Machine-learning estimates, not calculations

{"formula": "HfO2", "sg": "Pca21", "case": "Lu on Hf's site next to interstitial F", "xc": "surrogate HSE06", "pair binding energy for neutral pair from neutral constituents (positive means attraction) [eV]": 0.84}
{"formula": "α-quartz germanium(IV) oxide", "sg": "P3_121", "case": "P-Mg pair (P_Ge–Mg_Ge)", "xc": "ML-predicted HSE06", "pair binding energy for Mg_Ge′ + P_Ge• -> (Mg_Ge–P_Ge)× (positive means attraction) [eV]": 1.45}
{"formula": "diamond (carbon)", "case": "Ga-Al pair (Ga_C–Al_C)", "xc": "estimated HSE06", "pair binding energy for Al_C• + Ga_C× -> (Al_C–Ga_C)• (positive means attraction) [eV]": 3.54}
{"formula": "4H-carborundum", "case": "Li-H pair (Li_i–H_i)", "xc": "ML-HSE06", "pair binding energy for neutral pair from neutral constituents (positive means attraction) [eV]": 3.14}
{"formula": "α-aluminum(III) oxide", "sg": "R-3c", "case": "Lu-C pair (Lu_Al–C_Al)", "xc": "surrogate HSE06", "pair binding energy for C_Al′ + Lu_Al× -> (C_Al–Lu_Al)′ (positive means attraction) [eV]": 0.75}
{"formula": "beta-Ga2O3", "sg": "C2/m", "case": "Be on Ga's site next to interstitial O", "xc": "estimated HSE06", "pair binding energy for neutral pair from neutral constituents (positive means attraction) [eV]": 1.58}
{"formula": "monoclinic ZrO2", "sg": "P21/c", "case": "I on O's site next to interstitial Zr", "xc": "ML-predicted HSE06", "pair binding energy for I_O′ + Zr_i× -> (I_O–Zr_i)′ (positive means attraction) [eV]": 0.78}
{"formula": "bixbyite yttrium sesquioxide", "case": "vacancy-P pair (v_Y–P_Y)", "xc": "estimated HSE06", "pair binding energy for P_Y•• + v_Y• -> (P_Y–v_Y)••• (positive means attraction) [eV]": 0.73}
{"formula": "β-Si3N4", "sg": "P63/m", "case": "Ti on Si's site next to Zr on Si's site", "xc": "ML-predicted HSE06", "pair binding energy for Ti_Si′ + Zr_Si× -> (Ti_Si–Zr_Si)′ (positive means attraction) [eV]": 0.21}
{"formula": "wurtzite gallium mononitride", "sg": "P6_3mc", "case": "C-Sr pair (C_i–Sr_Ga)", "xc": "ML-predicted HSE06", "pair binding energy for Sr_Ga′ + C_i•• -> (Sr_Ga–C_i)• (positive means attraction) [eV]": 1.59}
{"formula": "fluorite calcium difluoride", "case": "Cl-Si pair (Cl_i–Si_Ca)", "xc": "ML-HSE06", "pair binding energy for E_F = E_v + E_g/2 (positive means attraction) [eV]": 2.47}
{"formula": "zinc-blende GaAs", "sg": "F-43m", "case": "C on Ga's site next to S on As's site", "xc": "ML-HSE06", "pair binding energy for C_Ga′ + S_As• -> (C_Ga–S_As)× (positive means attraction) [eV]": 1.11}
{"formula": "zinc-blende InP", "sg": "F-43m", "case": "Be on In's site next to Ga on P's site", "xc": "ML-predicted HSE06", "pair binding energy for Be_In′ + Ga_P′ -> (Be_In–Ga_P)′′ (positive means attraction) [eV]": -0.04}
{"formula": "diamond cubic Si", "sg": "Fd-3m", "case": "Mo on Si's site next to interstitial O", "xc": "ML-predicted HSE06", "pair binding energy for Mo_Si× + O_i× -> (Mo_Si–O_i)× (positive means attraction) [eV]": 0.25}
{"formula": "zircon-type ZrSiO4", "case": "Lu-Al pair (Lu_Zr–Al_Zr)", "xc": "estimated HSE06", "pair binding energy for E_F = E_v + E_g/2 (positive means attraction) [eV]": -0.19}
{"formula": "B4 zinc monoxide", "case": "Ni-Nb pair (Ni_Zn–Nb_Zn)", "xc": "ML-predicted HSE06", "pair binding energy for neutral pair from neutral constituents (positive means attraction) [eV]": 0.07}